{"formula": "Cd5Tl2Te8", "sg": "I-4m2", "xc": "ML-r²SCAN and r²SCAN+rVV10", "εs": 14.1}
{"formula": "Sr4Ba4Te3Se3S2", "sg": "P2_12_12_1", "xc": "ML-r²SCAN and r²SCAN+rVV10", "εs": 11.7}
{"formula": "KSbP2", "sg": "C2/c", "xc": "ML-DFT-r2SCAN", "εs": 11.0}
{"formula": "Al5P3Se3", "sg": "Pmm2", "xc": "ML-DFT-r2SCAN", "εs": 8.9}
{"formula": "Sn2As2Te5", "sg": "P-3m1", "xc": "ML-r²SCAN and r²SCAN+rVV10", "εs": 204}
{"formula": "TaAlPtO6", "sg": "P4_2nm", "xc": "ML-DFT-r2SCAN", "εs": 15.8}
{"formula": "Cd8MgTe6S3", "sg": "P2_1", "xc": "ML-B3LYP", "εs": 9.5}
{"formula": "BaLaRhTiO6", "sg": "P21/m", "xc": "ML-DFT-r2SCAN", "εs": 34.4}
{"formula": "Be2Al4Ni3B4PdO22", "sg": "P1", "xc": "ML-PBE0", "εs": 9.9}
{"formula": "Mg4Ca3B54C8", "sg": "I4/mcm", "xc": "ML-DFT-r2SCAN", "εs": 12.5}
{"formula": "Ca3BPC8", "sg": "I-42d", "xc": "ML-DFT-r2SCAN", "εs": 17.5}
{"formula": "MnNi2F6", "sg": "P4_2/mnm", "xc": "ML-r²SCAN+U and HSE06", "εs": 5.70}
{"formula": "RhSc6O12", "sg": "R-3", "xc": "ML-r²SCAN and HSE06", "εs": 29.6}
{"formula": "AlAgB4Se8", "sg": "P2_1/c", "xc": "ML-r²SCAN and HSE06", "εs": 7.5}
{"formula": "Zr11Ba4O26", "sg": "P1", "xc": "ML-r²SCANh", "εs": 19.8}
{"formula": "CBN2", "sg": "Pmc21", "xc": "ML-DFT-r2SCAN", "εs": 7.3}
{"formula": "Cd10Se3S2O5", "sg": "P4_1", "xc": "ML-r²SCAN and r²SCAN+rVV10", "εs": 13.2}
{"formula": "LiAg3F12", "sg": "P-1", "xc": "ML-PBEsol+U", "εs": 7.9}
{"formula": "LaNd3Ag4Te8", "sg": "P-1", "xc": "ML-r²SCANh", "εs": 17.4}
{"formula": "MoTl3O3F3", "sg": "R3", "xc": "ML-DFT-r2SCAN", "εs": 21.5}
{"formula": "MnSO4", "sg": "Pnma", "xc": "ML-r²SCAN+U and HSE06", "εs": 9.0}
{"formula": "MgMnGeO4", "sg": "Pnma", "xc": "ML-r²SCAN+U and HSE06", "εs": 8.4}
{"formula": "SnAg2Zn3Be7Se13", "sg": "I-4", "xc": "ML-DFT-r2SCAN", "εs": 9.3}
{"formula": "FeTmSbCl8", "sg": "P-1", "xc": "ML-r²SCAN+U+rVV10 and HSE06", "εs": 9.4}